ML-HSE06 + spin-orbit coupling gives In0.3125Al0.3125Ga0.375P/GaAs on GaAs(110) (remark: this method failed a lab check) a CBO (GaAs relative to In0.3125Al0.3125Ga0.375P) of -0.2 eV.